Formula; Space group; Functional; Average interband ε₂ between 800 and 2500 nm
TaAgRhCu; I-4m2, No. 119; ML-DFT (r2SCAN); 34.9
Sc3CoGa3Ge2; P-62m; ML-DFT (r2SCAN); 15.5